ML estimates for materials that may not exist:

Within ML-r2SCAN, a (010) slab of Sc3HfS (space group Cm, monoclinic) is found to have a surface energy of 1.33 J/m2.

Within ML-r2SCAN+U, a (010) slab of SmInTiO5 (space group Pbam, orthorhombic) is found to have a surface energy of 1.20 J/m2.

A (010) slab of Sn2SiS4 (space group Cm, monoclinic) was studied in ML-r2SCAN+rVV10, where its surface energy equals 0.31 J/m2.

Within ML-r2SCAN+rVV10, a (111) slab of EuLu2Po4 (space group P2/m, monoclinic) is found to have a surface energy of 0.48 J/m2.

Within ML-r2SCAN, a (10-11) slab of AgAcO2 (space group R-3m, rhombohedral) is found to have a surface energy of 0.81 J/m2.

Within ML-r2SCAN, a (100) slab of In4PbAs3 (space group I4/mcm, tetragonal) is found to have a surface energy of 0.39 J/m2.

Within ML-r2SCAN, the (100) surface of BaSrAlNbO6 (space group F-43m) is found to have a surface energy of 1.29 J/m2.

A (100) slab of K2AgSbO4 (space group C2, monoclinic) was studied in ML-r2SCAN, where its surface energy equals 0.42 J/m2.

Within ML-r2SCAN, a (102) slab of AgFeSe2 (space group I-42d, tetragonal) is found to have a surface energy of 0.43 J/m2.

Within ML-r2SCAN, the (010) surface of C4H6CdClN2O4P (space group P-1) is found to have a surface energy of 0.19 J/m2.

Within ML-r2SCAN, a (110) slab of Hf3VC2 (space group Imma, orthorhombic) is found to have a surface energy of 2.19 J/m2.

A (001) slab of LiBeB (space group P21/m, monoclinic) was studied in ML-r2SCAN+D4, where its surface energy equals 0.44 J/m2.

Within ML-r2SCAN, the (103) surface of C16H16 (space group P-4n2) is found to have a surface energy of 0.25 J/m2.

A (110) slab of Ca2CoSn2 (space group C2/m, monoclinic) was studied in ML-r2SCAN, where its surface energy equals 0.79 J/m2.

Within ML-r2SCAN, a (107) slab of La3Au4Sb4 (space group Immm, orthorhombic) is found to have a surface energy of 0.61 J/m2.

Within ML-r2SCAN, a (11-1) slab of Li7Zn4CrSi4S16 (space group P2, monoclinic) is found to have a surface energy of 0.47 J/m2.